Q: What does ML-r2SCAN give for PdH on InGaAs2(110)?
A: The interface energy E_int is 0.00 J m⁻².

Q: What does ML-r2SCAN, quasi-harmonic to first order give for Tm2NbC3 (space group Immm)?
A: The average linear CTE at 300 K (r2SCAN) is 6.8 10⁻⁶/K.

Task: estimate the ML-r2SCAN result for a neutral vacancy on the Mg sublattice (V_Mg) in ScMg2Rh4In (space group P4/mmm, #123) (Mg-rich limit).
Answer: formation energy 3.25 eV

Task: estimate the ML model of the study of adsorption in HSE06 (starting from r2SCAN's structures) result for the (100) surface plane of BaHgTe2 (space group Pa-3, #205).
Answer: E_ad of Cl using HSE06 -0.12 eV